Properties predicted by machine learning for real and hypothetical materials (not simulated directly).

Calculations on FeY3O7 (P21) with ML-r2SCAN+rVV10 yield a bulk modulus of 149 GPa.